Estimates for ideal, clean interfaces

| Formula | Functional | Remark | Work of separation [J/m²] |
|---|---|---|---|
| C2/m Ni3Sn4(001) on Pnnm CrB4(100) | surrogate r²SCAN+rVV10 | - | 3.5 |
| Fm-3m ZrN(100) on P4/nmm SrHCl(001) | surrogate r²SCAN+rVV10 | this method failed a lab check: work of separation | 0.4 |